compound & symmetry & system & functional & remark & result \\
\hline
monolayer MoS₂ channel with a Si₀.₆Al₀.₄O₁.₅₄N₀.₁₇ dielectric & - & - & ML-r2SCAN with hybrid band edges & a learned potential made the glass; this method failed a lab check & conduction-band offset ΔEc (Si₀.₆Al₀.₄O₁.₅₄N₀.₁₇ minus MoS₂) 2.63 eV \\
Zr dissolved in Ag at 900 K & - & - & ML-DFT (r2SCAN) & - & grain-boundary segregation free energy ΔG_seg -0.12 eV \\
amorphous Si86K14 oxide & - & - & ML-r2SCAN+rVV10 & a learned potential made the glass & density (d) 2.24 g/cc \\
In₂Se₄Zn & P4̄2m & - & ML-r2SCAN+rVV10 & - & conduction-band effective mass 0.149 mₑ \\
InPtZr₄ (101) & I422 & - & ML-DFT (r2SCAN) & - & WF 3.77 eV \\
CaMg₂Te₃ & P2₁/c & - & ML-r2SCAN+rVV10 & - & elastic shear modulus 23.2 GPa \\
Ni₁₃O₁₆Zn₃ & Im3̄m & neutral Ni monovacancy, Ni-rich & ML-r2SCAN+U & - & formation energy E_f 3.30 eV \\
AsSTa (100) & P2₁3 & - & ML-DFT (r2SCAN) & - & r2SCAN-calculated sulfur adsorption energy ΔE_S -0.32 eV \\